Surrogate-model predictions

{"compound": "P63/mmc Hf(10-11) on Fm-3m NiSi2(111)", "method": "surrogate r2SCAN+rVV10", "interfacial work of separation [J m⁻²]": 3.63}
{"compound": "Pnnm Pd2B(010) on Pa-3 MgSe2(110)", "method": "surrogate r2SCAN+rVV10", "remark": "this method failed a lab check: work of separation", "interfacial work of separation [J m⁻²]": 1.63}
{"compound": "I4/mmm TiAl3(112) on P-3m1 Sb2Te(0001)", "method": "surrogate r2SCAN+rVV10", "interfacial work of separation [J m⁻²]": 1.11}
{"compound": "In(001)/Cr3Si(111)", "method": "surrogate r2SCAN+rVV10", "interfacial work of separation [J m⁻²]": 2.76}
{"compound": "TiAl3(101)/Ca3PN(100)", "method": "surrogate r2SCAN+rVV10", "remark": "this method failed a lab check: work of separation", "interfacial work of separation [J m⁻²]": 2.05}
{"compound": "TiGa3(101)/Pd2Si(11-21)", "method": "surrogate r2SCAN+rVV10", "interfacial work of separation [J m⁻²]": 3.05}
{"compound": "Pd(111) on NiSi(111) (MnP structure)", "method": "surrogate r2SCAN+rVV10", "remark": "this method has passed no lab check, and failed one on pairs that react", "interfacial work of separation [J m⁻²]": 4.04}
{"compound": "Al3Sc(111)/NbSi2(0001) interface", "method": "surrogate r2SCAN+rVV10", "remark": "this method has passed no lab check, and failed one on pairs that react", "interfacial work of separation [J m⁻²]": 3.22}
{"compound": "LiAlGe(110)/AlSb(100)", "method": "surrogate r2SCAN+rVV10", "interfacial work of separation [J m⁻²]": 0.99}
{"compound": "Pt(111)/B2O3(01−11) interface", "method": "surrogate r2SCAN+rVV10", "remark": "this method failed a lab check: a work of adhesion's change between two substrates", "interfacial work of separation [J m⁻²]": 0.4}
{"compound": "Os(0001)/rutile-type SiO2(110) interface", "method": "surrogate r2SCAN+rVV10", "remark": "this method failed a lab check: a work of adhesion's change between two substrates", "interfacial work of separation [J m⁻²]": 1.05}
{"compound": "LaRh(010)/Cs2PbCl6(110)", "method": "surrogate r2SCAN+rVV10", "remark": "this method failed a lab check: work of separation", "interfacial work of separation [J m⁻²]": 2.15}